Estimates for ideal, clean interfaces

We ran ML-estimated r²SCAN+rVV10 on TaGe2(0001) [P6222] on a ZrIr3(111) [Pm-3m] substrate and found that its work of separation W_sep is 4.58 J/m².